Task: estimate the ML-r2SCAN result for Re₂Co₆Fe₅V₁₂Mn₃ in I4̄2m, #121.
Answer: absorption of a small sphere in water (400 to 700 nm) 8.87 μm²/μm³